Crystal	Method	Remark	Work of separation [J/m²]
TiN(001) on B-ended TaB2(0001) (aluminium diboride structure)	ML-r2SCAN+rVV10	this method failed a lab check	2.1
Ni(001) in contact with Fe2P-structured Pd$_2$Si(0001)	ML-r2SCAN+rVV10	this method failed a lab check	3.6
Al3Sc(111) on LiTaO3(10−10) (lithium niobate structure)	ML-r2SCAN+rVV10	this method failed a lab check	1.2
Nb(110) in contact with Mo-terminated tungsten carbide-structured MoC(0001)	ML-r2SCAN+rVV10	this method failed a lab check	5.0
Ni(111) in contact with rock salt-structured TaC(001)	ML-r2SCAN+rVV10	this method failed a lab check	3.4
Os(0001) in contact with CuAl2-structured Ta$_2$B(101)	ML-r2SCAN+rVV10	this method failed a lab check	5.4
Sb(0001) in contact with rutile-structured SnO$_2$(101)	ML-r2SCAN+rVV10	this method failed a lab check	0.6
Ir(001) on MoN(10−11) (δ-MoN structure)	ML-r2SCAN+rVV10	this method failed a lab check	4.7
Pb(001) in contact with tungsten carbide-structured MoC(10−10)	ML-r2SCAN+rVV10	this method failed a lab check	1.6
Ba(110) on SnO2(110) (rutile structure)	ML-r2SCAN+rVV10	this method failed a lab check	2.6
Au(111) in contact with rhombohedral perovskite-structured LaAlO$_3$(10−10)	ML-r2SCAN+rVV10	this method failed a lab check	0.7
CuZn(110) in contact with wurtzite-structured AlN(10−10)	ML-r2SCAN+rVV10	this method failed a lab check	1.9
NiAl(110) in contact with orthorhombic perovskite-structured YAlO$_3$(001)	ML-r2SCAN+rVV10	this method failed a lab check	1.5
Pt$_3$Sn(111) in contact with FeSi-structured CoSi(110)	ML-r2SCAN+rVV10	this method failed a lab check	3.1
Pt(001) on WSi2(101) (molybdenum disilicide structure)	ML-r2SCAN+rVV10	this method failed a lab check	4.8
Tl(0001) in contact with matlockite-structured LaOCl(001)	ML-r2SCAN+rVV10	this method failed a lab check	0.3